1. Hg<sub>2</sub>Zr<sub>3</sub>(010) surface (Cmce, orthorhombic): an ML model of the study of adsorption in HSE06+D4 (starting from r²SCAN's structures) OH adsorption energy (HSE06+D4) -0.92 eV
2. Sr<sub>3</sub>Ti<sub>6</sub>P<sub>2</sub>O<sub>4</sub> (R3c, rhombohedral): ML-r²SCAN bulk modulus K 111 GPa